Surrogate-model predictions

Within ML-r²SCAN+rVV10, VRh₃(100) (Pm3̄m) on top of ScRh₃(100) (Pm3̄m) is found to have an interfacial work of separation of 6.6 J/m2.
V(110)/Bi₂O₃(1̄01) (bismite type) was studied in ML-r²SCAN+rVV10 (remark: this method failed a lab check: a work of adhesion's change between two substrates), where its interfacial work of separation equals 3.2 J/m2.
Within ML-r²SCAN+rVV10, P63/mmc TaS2(0001) on P21/m TiS3(001) (remark: this method failed a lab check: work of separation) is found to have an interfacial work of separation of 0.3 J/m2.
Ir₂P(110) (Fm3̄m) on top of Au₂O₃(110) (Fdd2) was studied in ML-r²SCAN+rVV10 (remark: this method failed a lab check: work of separation), where its interfacial work of separation equals 3.4 J/m2.
MgAu(100) (Pm3̄m) on top of ZnGa₂S₄(100) (I4̄) was studied in ML-r²SCAN+rVV10 (remark: this method failed a lab check: work of separation), where its interfacial work of separation equals 1.2 J/m2.
Within ML-r²SCAN+rVV10, Sr₃V₂O₈(011̄2) (R3̄m) on top of LiO(112̄0) (P6₃/mmc) is found to have an interfacial work of separation of 1.3 J/m2.
ZnCr₂O₄(100) (Fd3̄m) on top of CoCr₂O₄(100) (Fd3̄m) was studied in ML-r²SCAN+rVV10, where its interfacial work of separation equals 4.7 J/m2.
YPt₂(110) (Fd3̄m) on top of Xe(111) (Fm3̄m) was studied in ML-r²SCAN+rVV10 (remark: this method failed a lab check: work of separation), where its interfacial work of separation equals 0.3 J/m2.
Within ML-r²SCAN+rVV10, P63/mmc Tl(10-10) on Fm-3m CaO(100) (remark: this method failed a lab check: work of separation) is found to have an interfacial work of separation of 0.5 J/m2.
Within ML-r²SCAN+rVV10, P-3m1 BaMg2Bi2(0001) on Fddd Sc2Te3(001) is found to have an interfacial work of separation of 0.6 J/m2.
HoRh(100) (Pm3̄m) on top of PdCoO₂(0001) (R3̄m) was studied in ML-r²SCAN+rVV10, where its interfacial work of separation equals 5.5 J/m2.
Within ML-r²SCAN+rVV10, NdHg(110) (Pm3̄m) on top of TaIr₃(111) (Pm3̄m) is found to have an interfacial work of separation of 3.2 J/m2.